Output of a DFT surrogate (not calculations)

- Hg3Pt4Mg (I4/mmm, no. 139): ML-r²SCAN formation enthalpy -0.3 eV per atom
- MgSeTe (12.5% Te)–Al0.0625Ga0.9375As0.5625Sb0.4375 heterointerface, (001) orientation, at the in-plane lattice constant of GaAs: ML-HSE06 with spin–orbit coupling (remark: this method failed a lab check) barrier height for holes going from the first layer to the second layer -1.8 eV
- K3SiPo3 (C2/c, no. 15), Po_Si: ML-DD-RSH-CAM (remark: further charges may be stable) acceptor level (-/0) above Ev 1.6 eV
- Sm3H9SeO11 (P6_3/m, no. 176): ML-HSE (remark: 4f levels left out) predicted Eg 5.4 eV
- Ga3LuN4 (Cm, no. 8), N_Ga: ML-r2SCAN with HSE06 band edges (remark: further charges may be stable) donor level (0/+) above Ev 1.4 eV
- amorphous Ge0.18As0.16Sb0.05Se0.61: ML-r2SCAN with HSE06's shift (remark: a learned potential made the glass; this method failed a lab check) predicted Tauc band gap 1.6 eV
- SiTe2(0001) (P-3m1)/HfO2(111) (Fm-3m) stack: ML-r2SCAN+rVV10 with HSE06 band edges (remark: this method failed a lab check) Schottky barrier to the conduction band 2.8 eV
- ZrRh3 on N-terminated diamond(111): ML-r²SCAN interface energy E_int 4.6 J/m^2
- amorphous In65Ga27Ge8 oxide: ML-r²SCAN (remark: a learned potential made the glass) zero-frequency dielectric constant 14
- Ir10Sn6Tm3 (Fd-3m, no. 227): ML-r²SCAN compression modulus 188 GPa
- TaAg3O4 (C2/c, no. 15): ML-r2SCAN, quasi-harmonic to first order direction-averaged linear expansion coefficient αL(300 K) computed with the r2SCAN functional 8 ppm/°C
- Sn3Ag2Mg (C2/m, no. 12): ML-r²SCAN formation enthalpy 0.0 eV per atom
- HgMgSe (62.5% Hg)–In0.375Al0.625As0.875Sb0.125 heterointerface, (001) orientation, at the in-plane lattice constant of In0.375Al0.625As: ML-HSE06 with spin–orbit coupling (remark: this method failed a lab check) barrier height for holes going from the first layer to the second layer -0.5 eV
- amorphous ZrO2–crystalline Si3AlN4 interface: ML-r²SCAN (remark: a learned potential made the glass; this method failed a lab check) eWF 3.7 eV
- ZnMgSe (93.75% Zn)–AlGaAs (81.25% Al) heterointerface, (001) orientation, at the in-plane lattice constant of GaAs: ML-HSE06 with spin–orbit coupling (remark: this method failed a lab check) barrier height for electrons going from the first layer to the second layer 0.2 eV
- amorphous Ga0.15Ge0.14Si0.32As0.11Se0.28: an ML model of a learned potential ρ 4.2 g/cm3